Approximate values: calculated results with some random noise added.

Q: What is the approximate r2SCAN lowest calculated energy vs. the NN pair (charge +3, separation 4.56 Å) for the F_O–V_O complex in hexagonal lanthana? A: -0.30 eV.
With approximate r2SCAN, the lowest calculated energy vs. the NN pair (charge +1, separation 4.65 Å) for the Sr_La–V_O complex in rhombohedral perovskite LAO is about -0.2 eV.
With exchange and correlation described by approximate r2SCAN, the lowest calculated energy vs. the NN pair (charge +3, separation 4.17 Å) for the F_O–V_O complex in tetragonal STO (I4/mcm) (remark: sensitive to the host's soft mode; the perfect host can distort, which the reference lacks) is about 0.07 eV.
Within the approximate r2SCAN approximation, the lowest calculated energy vs. the NN pair (charge +2, separation 2.52 Å) for the As_C–N_C complex in carbon (Fd-3m) takes the value about 0.3 eV.
For a system consisting of In on Ga's site next to Mg on Ga's site in zinc-blende GaAs (F-43m), the approximate r2SCAN lowest calculated energy vs. the NN pair (charge -1, separation 5.67 Å) is about 0.11 eV.
In this work, the lowest calculated energy vs. the NN pair (charge 0, separation 4.52 Å) for the Ga_Si–P_Si complex in diamond cubic silicon (Fd-3m) at the approximate r2SCAN level is 0.4 eV.
The approximate r2SCAN lowest calculated energy vs. the NN pair (charge -2, separation 3.74 Å) for O on N's site next to a vacancy of Ga in wurtzite GaN (P63mc) is about 1.0 eV.
[approximate r2SCAN] The lowest calculated energy vs. the NN pair (charge -2, separation 4.19 Å) for La on Hf's site next to N on O's site in HfZrO4 (Pc, an ordered alloy) is -0.1 eV.
Next is the C_O–F_O complex in bixbyite indium(III) oxide, where approximate r2SCAN puts the lowest calculated energy vs. the NN pair (charge -1, separation 4.5 Å) at 0.56 eV.
With the approximate r2SCAN functional, the lowest calculated energy vs. the NN pair (charge -1, separation 3.85 Å) for the Au_Si–S_Si complex in diamond cubic silicon works out to about 1.15 eV.
According to approximate r2SCAN, the lowest calculated energy vs. the NN pair (charge -1, separation 3.98 Å) for the N_S–W_Mo complex in 2H-molybdenum disulphide equals 0.33 eV.
The approximate r2SCAN number for the lowest calculated energy vs. the NN pair (charge +1, separation 3.79 Å) of the Ga_Zn–S_O complex in B4 zinc oxide is about 0.04 eV.
The approximate r2SCAN result for the lowest calculated energy vs. the NN pair (charge +1, separation 4.37 Å) of the Al_Ti–V_O complex in tetragonal STO (I4/mcm) (remark: sensitive to the host's soft mode; the perfect host can distort, which the reference lacks) is about 0.27 eV.
The approximate r2SCAN functional places the lowest calculated energy vs. the NN pair (charge +2, separation 4.71 Å) for the Sb_Ge–Sb_Ge complex in alpha-germanium at -0.1 eV.
